Neural-network predictions for real and hypothetical materials (not first-principles results).

formula & symmetry & case & theory & remark & result \\
\hline
palladium sulfide Pd₇S₄ & P2₁2₁2, orthorhombic & palladium–sulfur anti-site defect pair, charge: 0 & ML-r²SCAN & - & energy cost of swapping two nearby atoms 2.24 eV \\
SnSi₂O₆ & C2/c, monoclinic & (100) slab & ML-r²SCAN & - & surface energy per unit area 1.10 J/m^2 \\
intermetallic ZnPt₂Pd & P6₃/mmc, hexagonal & - & ML-r²SCAN & - & shear modulus 59 GPa \\
ScBa₂O₃Cl & C2/m, monoclinic & - & ML-r²SCAN & - & r2SCAN-calculated ε_inf 3.75 \\
zinc hafnium nitride ZnHfN₂ & P3m1, trigonal & Nb substitutional on Hf & ML-HSE06 & further charges may be stable & donor level (+/0) above Ev 2.26 eV \\
Zn₁₈.₈Al₁₈.₄La₆.₆O₅₆.₂ glass & - & - & ML-r²SCAN+rVV10 & a learned potential made the glass & formation energy -2.70 eV atom⁻¹ \\
β-Al1.25Ga0.75O3/β-Al0.5Ga1.5O3 on β-Ga2O3(001) & - & - & an ML model of a dielectric-dependent hybrid with spin–orbit coupling & this method failed a lab check & Ev(first layer) - Ev(second layer) -0.20 eV \\
Re₃HSe₄ & C2/m, monoclinic & - & ML-r²SCAN+rVV10 & - & incompressibility 43.0 GPa \\
In₃B₄Cs & P6̄m2, hexagonal & - & ML-GGA-PBEsol & - & predicted bandgap 0.00 eV \\
Co (0001) deposited on orthorhombic perovskite-type SrHfO₃ (001) & - & - & ML-r²SCAN+rVV10 with HSE06 band edges & - & n-type Schottky barrier height 1.97 eV \\
interface of SrHfO₃ with KTaₓNb₁₋ₓO₃ (x = 0.25) (substrate: Ca₀.₅Pb₀.₅HfO₃(001)) & - & - & an ML model of a dielectric-dependent hybrid with spin–orbit coupling & this method failed a lab check & Ec(second layer) - Ec(first layer) -2.95 eV \\
vanadium manganese silicide V₆MnSi & Pm3̄, cubic & (201) slab & ML-r²SCAN & - & surface energy per unit area 2.76 J/m^2 \\
B3 BeTe (110)/cubic AlAs (110) & - & - & ML-r²SCAN+rVV10 with HSE06 band edges & - & Ev(film) - Ev(substrate) 0.19 eV \\
cubic YZn (110) on trigonal Pr₂O₂Se (0001) & - & - & ML-r²SCAN+rVV10 with HSE06 band edges & this method failed a lab check; 4f levels left out & n-type Schottky barrier height 0.59 eV \\
rhombohedral CaPdF₆ (011̄2)/hexagonal BaAgSb (0001) & - & - & ML-r²SCAN+rVV10 with HSE06 band edges & - & Ev(film) - Ev(substrate) -3.65 eV \\
β-AlGaO3/β-Al0.75Ga1.25O3 on β-Al0.5In0.5GaO3(010) & - & - & an ML model of a dielectric-dependent hybrid with spin–orbit coupling & this method failed a lab check & Ev(first layer) - Ev(second layer) -0.03 eV \\
HgIn2SiP4 & I-42m & (102) surface & ML-r²SCAN & - & surface energy per unit area 0.71 J/m^2 \\
RaBa4Nb2O9 & I4mm & - & ML-r²SCAN & - & incompressibility 100 GPa \\
Hg₂Sn₆Be₃MgSe₁₂ & Immm, orthorhombic & - & ML-r²SCAN & - & r2SCAN-calculated ε_inf 14.3 \\
a-SiO₂/(Ta,Sr)Ox/a-HfO₂ (Ta:Sr = 75:25 in the interlayer) & - & - & ML-r²SCAN & a learned potential made the glass; this method failed a lab check; the HfO2 is largely crystalline & Vth change -0.440 V \\
MoGaLiSi₄As₂ & R3m, rhombohedral & - & ML-r²SCAN+rVV10 & - & shear modulus 48.2 GPa \\
yttrium metaborate (YB₃O₆) & Ibam, orthorhombic & (011) slab, from the bulk band edges & ML-HSE06 & - & IP 8.66 eV \\
W₃Cu/a-HfSiO₄ & - & - & ML-r²SCAN & a learned potential made the glass; this method failed a lab check & effective work function (EWF) 4.24 eV \\
Pd (111) deposited on TiO₂ (001) (anatase type) & - & - & ML-r²SCAN+rVV10 with HSE06 band edges & - & n-type Schottky barrier height 0.67 eV \\
In₂₅.₁W₇.₃Zn₄O₆₃.₆ glass & - & - & ML-r²SCAN & a learned potential made the glass & static dielectric constant 16.8 \\
SrTi₂O₉P₂ & Pnma, orthorhombic & - & ML-HSE06 & - & predicted bandgap 2.43 eV \\
intermetallic Sr₇CaPd₆Pt₁₀ & P2/c, monoclinic & - & ML-r²SCAN & - & incompressibility 101 GPa \\
W2Ga & P-3m1 & - & ML-r²SCAN & - & predicted bandgap 0.00 eV \\
Na8CoO6 & P63cm & - & ML-r²SCAN+U & - & electron band mass 22.6 m₀ \\
Na₂P₂O₇ & C2/c, monoclinic & - & ML-r²SCAN & without LO-TO splitting & highest phonon wavenumber at q = 0 (without LO–TO splitting) 1289 cm⁻¹ \\
nickel cadmium thallium germanide Ni₆Cd₂TlGe₂ & R3̄m, rhombohedral & (011̄2) slab & ML-RPBE & - & E_ads(S) from RPBE -1.35 eV \\
amorphous Si70Ni30 oxynitride with 29% N & - & - & ML-r²SCAN & a learned potential made the glass & static dielectric constant 6.70 \\